crystal, theory, remark, Vt shift [V]
amorphous SiO2/HfO2 gate stack with 75% Ac–25% Sr oxide dipole layer, ML-DFT (r2SCAN), a learned potential made the glass; this method failed a lab check; the HfO2 is largely crystalline, -0.756